Rough figures, taken from calculations and perturbed at random

| Compound | Symmetry | Case | Method | Remark | Result |
|---|---|---|---|---|---|
| zircon-type HfSiO4 | I41/amd | vanadium hopping between interstitial positions, 2+ charge state, unpaired electrons: 3 | approximate hybrid DFT (HSE06) | - | E_m along [0 0 1] 1.3 eV |
| β-Ga2O3 | C2/m | N on O's site next to Ti on Ga's site | approximate hybrid DFT (HSE06) | N_O–Ti_Ga(+5) may not be converged; the host may rearrange around N_O–Ti_Ga(+5) | pairing energy for N(O)[4+] + Ti(Ga)[+] -> (N(O)-Ti(Ga))[5+] (positive means attraction) -1.94 eV |
| 4H-SiC | P63mc | O(C)-B(C) complex | approximate hybrid DFT (HSE06) | - | pairing energy for B(C)[-] + O(C)[2+] -> (B(C)-O(C))[+] (positive means attraction) 1.44 eV |
| GaN | - | La hopping between interstitial positions, 3+ charge state | approximate hybrid DFT (HSE06) | In r2SCAN a form with the displaced host atom further from the guest, or the host further rearranged, lies up to 0.8 eV below the lowest compact form | E_m in the (0 0 1) plane 0.77 eV |
| θ-Al2O3 | C2/m | Sb hopping between interstitial positions, 5+ charge state | approximate DFT (r2SCAN) | - | E_m along [0 1 0] 2.47 eV |
| AlN | - | Li(Al)-Ga(Al) complex | approximate hybrid DFT (HSE06) | - | E(-/2-) - E_VBM 1.62 eV |
| LiTaO3 | R3c | Cu migration by the interstitial mechanism, rhombohedral, charge +2, unpaired electrons: 1 | approximate DFT (r2SCAN) | - | E_m in the (0 0 1) plane 1.05 eV |
| ordered Hf0.5Zr0.5O2 | Pc | Sr(Hf)-C(O) complex, ordered arrangement of the alloy atoms | approximate hybrid DFT (HSE06) | - | E(-/2-) - E_VBM 3.17 eV |
| ZnTe | - | Ni hopping between interstitial positions, neutral charge state | approximate hybrid DFT (HSE06) | - | E_mig for 3D diffusion 0.67 eV |
| 2H-WSe2 | - | V(W)-V(Se) complex | approximate hybrid DFT (HSE06) | v_Se–v_W(-3) may not be converged | pairing energy for V(Se)[-] + V(W)[2-] -> (V(Se)-V(W))[3-] (positive means attraction) 1.66 eV |
| monoclinic ZrO2 | P21/c | Nb on Zr's site next to Y on Zr's site | approximate hybrid DFT (HSE06) | the host may rearrange around Y_Zr(+1) | pairing energy for Fermi level at the host's own trapped hole's level (positive means attraction) -0.15 eV |
| MgO | - | N(O)-B(Mg) complex | approximate hybrid DFT (HSE06) | - | E(0/2-) - E_VBM 5.92 eV |
| monoclinic HfO2 | P21/c | Cu(i)-Y(Hf) complex | approximate hybrid DFT (HSE06) | - | pairing energy for neutral pair from neutral constituents (positive means attraction) 5.22 eV |
| 2H-WS2 | - | Mo(W)-Cl(S) complex | approximate hybrid DFT (HSE06) | - | pairing energy for Cl(S)[+] + Mo(W)[0] -> (Cl(S)-Mo(W))[+] (positive means attraction) -0.1 eV |
| wurtzite BeO | P63mc | V(O)-V(Be) complex | approximate hybrid DFT (HSE06) | - | E(0/-) - E_VBM 5.22 eV |
| C | Fd-3m | Al on C's site next to Be on C's site | approximate hybrid DFT (HSE06) | - | E(+/0) - E_VBM 0.85 eV |
| zinc-blende Si0.5Ge0.5 | F-43m | H(i)-Sn(Ge) complex, ordered arrangement of the alloy atoms | approximate hybrid DFT (HSE06) | Sn_Ge(0) can rearrange into a lower defect | pairing energy for Sn(Ge)[0] + H(i)[-] -> (Sn(Ge)-H(i))[-] (positive means attraction) 0.37 eV |
| zinc-blende BAs | F-43m | H hopping between interstitial positions, 1- charge state | approximate DFT (r2SCAN) | - | E_mig for 3D diffusion 0.7 eV |
| rock-salt TiC | Fm-3m | C-vacancy-assisted migration of C-site O | approximate DFT (r2SCAN) | - | E_mig for 3D diffusion 3.71 eV |
| cubic Y2O3 | Ia-3 | Zr(Y)-Si(Y) complex | approximate hybrid DFT (HSE06) | - | pairing energy for Si(Y)[-] + Zr(Y)[-] -> (Si(Y)-Zr(Y))[2-] (positive means attraction) 0.44 eV |
| ZrSiO4 | I41/amd | Y on Zr's site | approximate hybrid DFT (HSE06) | - | E(0/-) - E_VBM 0.19 eV |
| beta-Si3N4 | P63/m | P(Si)-C(Si) complex | approximate hybrid DFT (HSE06) | - | pairing energy for C(Si)[0] + P(Si)[-] -> (C(Si)-P(Si))[-] (positive means attraction) 1.7 eV |
| GaAs | - | Zn hopping between interstitial positions, neutral charge state | approximate hybrid DFT (HSE06) | - | E_mig for 3D diffusion 1.41 eV |
| low quartz (SiO2) | - | K(i)-S(O) complex | approximate hybrid DFT (HSE06) | S_O–K_i(+2) is lower with its parts further apart; S_O–K_i(+1) is lower with its parts further apart | E_CBM - E(2+/+) 6.27 eV |
| Si | - | Te(Si)-Au(Si) complex | approximate hybrid DFT (HSE06) | - | pairing energy for Fermi level at the valence band maximum (positive means attraction) 0.6 eV |
| InGaAs2 | P-4m2 | P migration by the interstitial mechanism, ordered zinc-blende, charge +1 | approximate DFT (r2SCAN) | - | E_m in the (0 0 1) plane 0.5 eV |
| garnet Y3Al5O12 | Ia-3d | Ga hopping between interstitial positions, 3+ charge state | approximate hybrid DFT (HSE06) | - | E_mig for 3D diffusion 1.26 eV |
| GaP | - | V(Ga)-Cd(Ga) complex | approximate hybrid DFT (HSE06) | Cd_Ga–v_Ga can rearrange into a lower defect; v_Ga can rearrange into a lower defect | pairing energy for Cd(Ga)[-] + V(Ga)[-] -> (Cd(Ga)-V(Ga))[2-] (positive means attraction) 0.64 eV |
| BN | F-43m | Si(B)-C(N) complex | approximate hybrid DFT (HSE06) | - | E(+/0) - E_VBM 0.35 eV |
| fluorite-type CaF2 | Fm-3m | Ca-vacancy-assisted migration of Ca-site Ti, neutral charge state | approximate hybrid DFT (HSE06) | - | E_mig for 3D diffusion 1.91 eV |
| cubic Sc2O3 | Ia-3 | Al on Sc's site next to Zr on Sc's site | approximate hybrid DFT (HSE06) | - | E(0/-) - E_VBM 5.55 eV |
| rhombohedral LaAlO3 | R-3c | V(La)-Si(Al) complex | approximate hybrid DFT (HSE06) | the host may rearrange around Si_Al–v_La(+2); a lower state of Si_Al–v_La(+2) may be missing | pairing energy for Si(Al)[+] + V(La)[+] -> (Si(Al)-V(La))[2+] (positive means attraction) 0.17 eV |